Surrogate-model predictions

crystal  theory  remark  work of separation [J/m²]
Ir(001) on a LiCl(110) substrate  ML-r2SCAN+rVV10  this method failed a lab check: a work of adhesion's change between two substrates  0.71
marcasite-type NiSb2(101)/cubic SrTiO3(100) interface  ML-r2SCAN+rVV10  this method failed a lab check: work of separation  0.6
orthorhombic Y4C5(110)/trigonal Cs2PtC2(11-20) interface  ML-r2SCAN+rVV10  this method failed a lab check: work of separation  0.94
hexagonal NdGa2(10-12)/cubic SrS(100) interface  ML-r2SCAN+rVV10  this method failed a lab check: work of separation  0.99
layered perovskite Ca3Ti2O7(110)/orthorhombic Si2N2O(110) interface  ML-r2SCAN+rVV10  -  2.37
rhombohedral MgCN2(01-12)/tetragonal CaO2(001) interface  ML-r2SCAN+rVV10  -  0.67
fcc Cu(110)/orthorhombic CoB(110) interface  ML-r2SCAN+rVV10  -  3.48
γ-Mg2GeO4(111)/cubic Ba2MgWO6(111) interface  ML-r2SCAN+rVV10  -  3